Estimated by a model fitted to DFT

theta-Al2O3 in C2/m, nearest-neighbor pair of a Be_i interstitial and a selenium atom occupying an oxygen site; ML-predicted HSE06; defect-pair binding energy for Se_O(0) + Be_i(0) → Se_O–Be_i(0): 0.4 eV
polar orthorhombic HfO2, nearest-neighbour configuration of substitutional Na on the Hf site and the In-on-Hf substitution; surrogate HSE06; binding energy (attraction positive) for In_Hf(-1) + Na_Hf(+1) → In_Hf–Na_Hf(0): 0.73 eV
4H-SiC, nearest-neighbor pair of Y at a C site and Mg on the Si site; estimated HSE06; defect-pair binding energy for Mg_Si(-1) + Y_C(+2) → Mg_Si–Y_C(+1): 3.13 eV
diamond cubic Si in Fd-3m, Au on Si's site next to vanadium (V, which isn't a vacancy) on Si's site; surrogate DFT-HSE06; binding energy E$_b$ (positive means attraction) for (Au$_\text{Si}$-vanadium$_\text{Si}$) (q = +1) from Au$_\text{Si}$ (q = 0) + vanadium$_\text{Si}$ (q = +1): 0.9 eV